Estimated by a model fitted to DFT

[estimated r2SCAN+rVV10] Au(111) on ZnF2(100) (rutile structure) (remark: this method has passed no lab check, and failed one on pairs that react): ideal work of separation = 0.39 J/m2
[estimated r2SCAN+rVV10] WN(10-12)/YbHg(110) interface: ideal work of separation = 2.9 J/m2
[estimated r2SCAN+rVV10] YbIn(111)/SrCaSn(100) interface (remark: this method failed a lab check: work of separation): ideal work of separation = 1.61 J/m2
[estimated r2SCAN+rVV10] RbF(100)/Sc2Te3(001) interface: ideal work of separation = 0.64 J/m2
[estimated r2SCAN+rVV10] W2C(010)/cubic SrZrO3(110) interface (remark: this method failed a lab check: work of separation): ideal work of separation = 2.31 J/m2
[estimated r2SCAN+rVV10] P63/mmc MnAs(10-11) on P4/mbm Nb3B2(111): ideal work of separation = 3.26 J/m2
[estimated r2SCAN+rVV10] TaN(10-11) (P-62m)/YB12(110) interface: ideal work of separation = 3.64 J/m2
[estimated r2SCAN+rVV10] P6422 TaSi2(10-11) on Cmce P(010) (remark: this method failed a lab check: work of separation): ideal work of separation = 1.52 J/m2